Rough figures, taken from calculations and perturbed at random

According to approximate HSE06, Ca substituting for Al with Hf at a site normally held by Al as its nearest neighbour in wurtzite AlN has a location of ε(0/-1) above the valence band edge of 5.52 eV.
According to approximate HSE06, a single Mg atom replacing B immediately neighbouring a single Mg atom replacing B in bulk hexagonal BN (remark: the host may rearrange around Mg_B–Mg_B(+1); Mg_B–Mg_B can rearrange into a lower defect) has a transition level above valence band (+1/0) of 0.71 eV.
According to approximate HSE06, the nearest-neighbour configuration of substitutional C on the O site and In occupying one Hf site in monoclinic HfO2 (remark: the host may rearrange around C_O–In_Hf(+2)) has a +2/0 level relative to the VBM of 3 eV.
According to approximate HSE06, a complex of Si on the La site and a vacancy on the La site in hexagonal La2O3 (remark: the host may rearrange around Si_La–v_La(+1); Si_La–v_La can rearrange into a lower defect) has a ε(+1/-2) above the valence band maximum of 1.29 eV.